Machine-learning estimates for known or invented materials

compound, space group, system, theory, remark, result
β-Al0.5Ga1.5O3/β-In0.5Ga1.5O3 on β-Al0.25In0.25Ga1.5O3(010), -, -, an ML model of a dielectric-dependent hybrid + spin-orbit coupling, this method failed a lab check, hole barrier from the first layer into the second 0.0 eV
monoclinic Ag9 Ni6 Sc1, No. 8, -, ML-r²SCAN, -, shear modulus 41 GPa
MgZn2O3, Cc, -, ML-r2SCAN+rVV10, -, bulk modulus 143 GPa
N-terminated diamond(001) contacted by FeZn13, -, -, ML-r2SCAN with HSE06 band edges, this method failed a lab check, electron barrier 3.3 eV
tetragonal Ba1 Se3, No. 113, antimony replacing selenium, ML-HSE, further charges may be stable, transition level above valence band (0/-1) 1.0 eV
(01-15)-oriented rhombohedral Be8 Li6 O11 surface, No. 166, from the bulk band edges, ML-r²SCAN, -, ionization potential 5.4 eV
monoclinic K4 P4 Sr2 Ti1, No. 9, -, ML-HSE, -, estimated band gap 2.0 eV
cubic Er2 Hf2 Te7, No. 227, -, ML-r²SCAN, -, static dielectric constant 35
monoclinic Cu2 Sn1 Te3 Ti1 Zn1, No. 8, at a temperature of 300 K, ML-r2SCAN+rVV10, -, isotopically pure lattice thermal conductivity 5 W/(m K)
Ga-terminated Ti2GaC(0001)/Ni(111) interface, -, -, ML-r2SCAN+rVV10, this method failed a lab check, work of separation 4.0 J/m²
Sc2Ni3Pt3, Pmmm, -, ML-r²SCAN, -, formation energy -0.8 eV/atom
K8TaMo7O24, P4/mmm, -, ML-r²SCAN, without LO-TO splitting, highest zone-center phonon 791 cm-1